Learned estimates of DFT results for materials that may not exist (not calculations).

[ML-r2SCAN+rVV10 with HSE06 band edges] BiZnSr2P (#11), Ni-on-Zn substitution (Ni_Zn) (remark: further charges may be stable): acceptor ionization energy (0/-) = 0.35 eV